Formula, Space group, System, Theory, Remark, Result
orthorhombic nickel beryllium hafnium oxide Ni4BeHf10O25, Cmme, -, ML-r²SCAN, -, r2SCAN high-frequency relative permittivity 4.62
trigonal intermetallic Mn24Al7SnPt, P321, -, ML-r²SCAN, -, plasma frequency 1.99 eV
Mn, P4132, dilute Al solute, ML-r²SCAN, -, impurity solution energy relative to its pure element -0.66 eV
Pd (111) in contact with B-type pentoxide-type Nb2O5 (111), -, -, ML-r2SCAN+rVV10 with HSE06 band edges, -, Schottky barrier to the conduction band 0.99 eV
amorphous Au52B25Fe20Ta3, -, -, ML-r²SCAN, a learned potential made the glass, mass per unit volume 13.36 g/cc
amorphous Zn0.45Mg0.39Si0.16O1.16, -, -, ML-r²SCAN, a learned potential made the glass, energy of formation per atom -2.40 eV atom⁻¹
amorphous As67Sr22Ti11 oxynitride with 21% N, -, -, an ML model of a learned potential, -, density (d) 4.18 g/cc
orthorhombic calcium zirconium oxide Ca4Zr3O10(001) surface, Pbca, -, ML-r²SCAN, -, ionisation energy 4.94 eV
bilayer of WSSe, -, -, ML-r2SCAN+rVV10, this method failed a lab check, separation energy per unit area 0.353 J/m2
monoclinic potassium silver selenide KAgSe(10-1) surface, P21/c, -, ML-r2SCAN+rVV10, -, ionisation energy 4.10 eV
monolayer ZrS2 on 1T-TaS2, -, -, ML-r2SCAN+rVV10, -, work per unit area to rigidly separate the interface 0.25 J/m2
Fe(110) on Li2O(110) (antifluorite structure), -, -, ML-r2SCAN+rVV10 with HSE06 band edges, -, Schottky barrier to the conduction band 3.13 eV
P63/mmc Hf2S (10-12)/P212121 GeF2 (011) interface, -, -, ML-r2SCAN+rVV10, this method failed a lab check, work of separation per unit area 3.05 J/m2
trigonal Mo2Na9Nb3S18W, P3m1, -, ML-r2SCAN and r2SCAN+rVV10, -, high-frequency dielectric constant 7.27
trigonal intermetallic PtAgZn, P3m1, -, ML-r²SCAN, -, predicted VBM–CBM gap 0.00 eV
Pd4In, I4/m, -, ML-r²SCAN, -, predicted VBM–CBM gap 0.00 eV
monoclinic Mn2S7Sb2, P2/c, -, ML-r2SCAN+U, -, enthalpy of formation -0.48 eV atom⁻¹
cubic BCsH4(110) surface, F-43m, from the bulk band edges, ML-r²SCAN, -, ionisation energy 7.09 eV
Y8AlB7S24, P-1, -, ML-r²SCAN, -, CBM effective mass 2.15 m₀
Rb2BaGeSe5, I4/mmm, -, ML-HSE, -, predicted VBM–CBM gap 1.80 eV
Y2Fe5Al3B2, P6mm, (0001) surface, ML-RPBE, -, C adsorption energy (RPBE) 1.54 eV
monolayer phosphorene on Ru(10-11), -, -, ML-r2SCAN+rVV10, -, work per unit area to rigidly separate the interface 4.95 J/m2
amorphous Ge38Si12Te50, -, -, ML-r2SCAN+D3, a learned potential made the glass, predicted energy gap excluding band tails 1.05 eV
LuTaV2O6, R3, -, ML-r2SCAN+U+rVV10, -, compression modulus 176 GPa